According to ML-HSE06 on a learned potential's paths, Al migration by the vacancy mechanism in AlPO4 (P6422) (charge: 2, path: the easiest) has a migration barrier E_m of 1.5 eV.
At the ML-HSE06 on a learned potential's paths level, O diffusion via vacancies in O14PdPt3Sc4 (P3m1, no. 156) (ion charge: -2, path: the easiest) shows a migration barrier E_m of 1.2 eV.
According to ML-HSE06 on a learned potential's paths, Na diffusion via vacancies in AlMg2NaSe4 (I-42m, no. 121) (ion charge: 1, path: the easiest) has a migration barrier E_m of 0.6 eV.
According to ML-HSE06 on a learned potential's paths, Cu diffusion via vacancies in CuNbPt (P-6m2, no. 187) (path: the easiest) has a migration barrier E_m of 1.0 eV.
According to ML-r2SCAN on a learned potential's paths, O diffusion via vacancies in AlLaO3 (P21, no. 4) (ion charge: -2, path: the easiest) has a migration barrier E_m of 0.5 eV.
At the ML-r2SCAN on a learned potential's paths level, O migration by the vacancy mechanism in BaBiBO4 (P21/m) (charge: -2, path: the easiest) shows a migration barrier E_m of 0.5 eV.
According to ML-r2SCAN on a learned potential's paths, Bi hopping between interstitial positions in AgBiMg (Pnma, no. 62) (path: the easiest) has a migration barrier E_m of 0.2 eV.
According to ML-r2SCAN on a learned potential's paths, H hopping between interstitial positions in CeHNiSn (Pnma, no. 62) (path: the easiest) has a migration barrier E_m of 0.4 eV.
At the ML-r2SCAN on a learned potential's paths level, Ir migration by the vacancy mechanism in SrIr3GaAl2 (Cccm) (path: the easiest) shows a migration barrier E_m of 2.4 eV.
At the ML-r2SCAN on a learned potential's paths level, Sr diffusion via vacancies in O5SSc2Sr3 (P4/mmm, no. 123) (ion charge: 2, path: the easiest) shows a migration barrier E_m of 1.6 eV.
According to ML-r2SCAN on a learned potential's paths, N diffusion via vacancies in N2NbTi (I41/amd, no. 141) (path: the easiest) has a migration barrier E_m of 2.5 eV.
At the ML-HSE06 on a learned potential's paths level, O diffusion via vacancies in Fe2MgO4 (Fd-3m, no. 227) (ion charge: -2, path: the easiest) shows a migration barrier E_m of 0.9 eV.